Estimates, from a fitted model

For each compound: ML-estimated enthalpy of formation from the elements [eV/atom]; ML-estimated volume per atom [Å³]
AmF₃: -4.1 13.19
NaLi₂UCl₆: -2.1 23.3
PuSrO3: -3.4 15.48
NpAs₄S₁₂ (space group I4₁/a, No. 88): -0.35 25.0
RaCd: -0.29 39.7
PuSrCs₂Cl₆: -2.5 34.8
SnThCl₆: -1.9 27.2
AlSmPo₂: -0.9 30.7
Mo₃U₂O₁₂: -2.6 15.58
NpB4: -0.57 10.03
Nb₃U₅: -0.03 20.5
U₃Ge: -0.25 21.1
USO5 (space group Pbcm): -2.4 14.89
ThGe2O6: -2.7 13.15
Co₂Th₃: -0.26 23.5
UK₂F₈: -3.4 16.57